Machine-learning estimates, not calculations

YSi(001)/Sc2C(10-10) was studied in ML-predicted r2SCAN+rVV10, where its work of separation equals 1.64 J/m^2.
Within ML-predicted r2SCAN+rVV10, Na(110) on top of anti-anatase-type Mo2N(001) (remark: this method has passed no lab check, and failed one on pairs that react) is found to have a work of separation of 1.16 J/m^2.
HfTe2(0001)/RuSi(100) was studied in ML-predicted r2SCAN+rVV10 (remark: this method failed a lab check: work of separation), where its work of separation equals 0.95 J/m^2.
RuB2(110)/Ca3BiN(110) was studied in ML-predicted r2SCAN+rVV10 (remark: this method failed a lab check: work of separation), where its work of separation equals 1.41 J/m^2.
Within ML-predicted r2SCAN+rVV10, Pm-3m CsPbF3(100) on P-4m2 CdZnTe2(100) [zincblende (110)] is found to have a work of separation of 0.25 J/m^2.
Within ML-predicted r2SCAN+rVV10, Pt(110)/Na2Se(110) (remark: this method failed a lab check: work of separation) is found to have a work of separation of 1.56 J/m^2.
Ba2PCl(10-14)/RbH(100) was studied in ML-predicted r2SCAN+rVV10, where its work of separation equals 0.41 J/m^2.
Within ML-predicted r2SCAN+rVV10, AgInSe2(101)/YNiSb(110) is found to have a work of separation of 1.43 J/m^2.
Within ML-predicted r2SCAN+rVV10, YSb(100)/MgF2(100) (remark: this method failed a lab check: work of separation) is found to have a work of separation of 0.46 J/m^2.
Within ML-predicted r2SCAN+rVV10, NiO(100)/GdTaO4(001) is found to have a work of separation of 1.02 J/m^2.
Within ML-predicted r2SCAN+rVV10, Os(0001) on top of fluorite-type BaF2(110) (remark: this method failed a lab check: a work of adhesion's change between two substrates) is found to have a work of separation of 0.48 J/m^2.
PtCoO2(0001)/TiIr3(111) was studied in ML-predicted r2SCAN+rVV10, where its work of separation equals 6.41 J/m^2.
Within ML-predicted r2SCAN+rVV10, LaZn(110)/Y2BiO2(101) is found to have a work of separation of 1.79 J/m^2.
Within ML-predicted r2SCAN+rVV10, Cmcm YGe3(010) on Fm-3m Ir2P(110) is found to have a work of separation of 3.52 J/m^2.
Li2Te(110)/Cu2CdSnTe4(101) was studied in ML-predicted r2SCAN+rVV10, where its work of separation equals 0.55 J/m^2.
Within ML-predicted r2SCAN+rVV10, BaNb4O6(100)/Fe2B(101) is found to have a work of separation of 3.46 J/m^2.
LuMg(110)/Cd(0001) was studied in ML-predicted r2SCAN+rVV10, where its work of separation equals 1.86 J/m^2.
CuCl(100)/La4Ti3O12(10-14) was studied in ML-predicted r2SCAN+rVV10, where its work of separation equals 0.93 J/m^2.
InGaSb2(112) [zincblende (110)]/HoNiSb(110) was studied in ML-predicted r2SCAN+rVV10, where its work of separation equals 1.72 J/m^2.
P-6m2 WN(0001) on Pnma LaRhO3(110) was studied in ML-predicted r2SCAN+rVV10 (remark: this method failed a lab check: work of separation), where its work of separation equals 3.23 J/m^2.
Within ML-predicted r2SCAN+rVV10, P-62m Pd2Si(0001) on R-3m CdCl2(0001) (remark: this method failed a lab check: work of separation) is found to have a work of separation of 0.46 J/m^2.
PtAs2(110)/Li2Se(110) was studied in ML-predicted r2SCAN+rVV10, where its work of separation equals 0.98 J/m^2.
Sr2Nb2O7(010)/DyCl3(001) was studied in ML-predicted r2SCAN+rVV10, where its work of separation equals 0.28 J/m^2.
Within ML-predicted r2SCAN+rVV10, RuAl(100)/SrSnO3(010) (remark: this method failed a lab check: work of separation) is found to have a work of separation of 3.09 J/m^2.